These calculated values have been blurred a little, so none is exact.

With approximate HSE06, the association energy (neutral defects, energy cost of separating the pair) for Al at the Zr position paired with C at the O position (Al(Zr)–C(O)) in monoclinic ZrO₂ is about 3.0 eV.
Note on Si at the Ga position paired with the H interstitial (Si(Ga)–Hᵢ) in CuAu-type In₀.₅Ga₀.₅As (alloy in an ordered configuration): association energy (neutral defects, energy cost of separating the pair) with approximate HSE06 is about -0.28 eV.
Approximate HSE06 puts the association energy (neutral defects, energy cost of separating the pair) for C on B's site next to Si on B's site in BN (F-43m) at about 2.4 eV.
If you need the association energy (neutral defects, energy cost of separating the pair) for a N antisite on the B site paired with Si at the B position (N(B)–Si(B)) in h-BN (#194) (remark: the host may rearrange around N_B–Si_B(0)), approximate HSE06 gives 0.76 eV.
For As at the N position paired with C at the Ga position (As(N)–C(Ga)) in GaN (remark: As_N–C_Ga(+1) can rearrange into a lower defect; As_N–C_Ga can rearrange into a lower defect), the association energy (neutral defects, energy cost of separating the pair) expected from approximate HSE06 is about 2.03 eV.
For B on Si's site next to N on O's site in Si2N2O (Cmc21), we find the approximate HSE06 association energy (neutral defects, energy cost of separating the pair) to be 1.2 eV.
According to approximate HSE06, the association energy (neutral defects, energy cost of separating the pair) for Mg at the In position paired with Mg at the In position (Mg(In)–Mg(In)) in InP (remark: the host may rearrange around Mg_In–Mg_In(0)) equals 0.33 eV.
If approximate HSE06 is used for the C interstitial paired with the N interstitial (Cᵢ–Nᵢ) in Si, the resulting association energy (neutral defects, energy cost of separating the pair) is 3.3 eV.
The approximate HSE06 value of the association energy (neutral defects, energy cost of separating the pair) for Al at the Hf position paired with Ti at the Hf position (Al(Hf)–Ti(Hf)) in ordered Hf₀.₅Zr₀.₅O₂ (#7, alloy in an ordered configuration) (remark: Al_Hf–Ti_Hf can rearrange into a lower defect) is -0.05 eV.
For F at the O position paired with an O monovacancy (F(O)–V(O)) in monoclinic ZrO₂ (#14), the association energy (neutral defects, energy cost of separating the pair) at the approximate HSE06 level of theory is 0.74 eV.
Here the association energy (neutral defects, energy cost of separating the pair) for In on Cd's site next to a vacancy of Te in zinc-blende CdTe (F-43m) is given by approximate HSE06 as about 0.44 eV.
The approximate HSE06 association energy (neutral defects, energy cost of separating the pair) for In at a substitutional site paired with Sn at a substitutional site (In(Ge)–Sn(Ge)) in Ge is -0.42 eV.
For B on Si's site next to Hf on Si's site in beta-Si3N4 (P63/m), the association energy (neutral defects, energy cost of separating the pair) at the approximate HSE06 level of theory is 0.30 eV.
Result for C at the O position paired with the H interstitial (C(O)–Hᵢ) in c-In₂O₃, approximate HSE06 level, association energy (neutral defects, energy cost of separating the pair): about 0.55 eV.
The table lists the approximate HSE06 association energy (neutral defects, energy cost of separating the pair) for Zn at the Al position paired with Zn at the Al position (Zn(Al)–Zn(Al)) in AlN as about 0.40 eV.
In the approximate HSE06 description of As at the N position paired with Si at the Ga position (As(N)–Si(Ga)) in GaN, the association energy (neutral defects, energy cost of separating the pair) is about 0.37 eV.
The predicted association energy (neutral defects, energy cost of separating the pair) for Ti at the Zr position paired with an O interstitial (Ti(Zr)–Oᵢ) in m-ZrO₂, using approximate HSE06, is 0.3 eV.
